Neural-network predictions for known or invented materials

| crystal | symmetry | method | formation energy [eV/atom] |
|---|---|---|---|
| FeLa2PN | P2_1/m | ML-DFT (r2SCAN) | -1.22 |
| Cs2AlRe(CCu)6 | Fm-3m | ML-r2SCAN+rVV10 | 0.18 |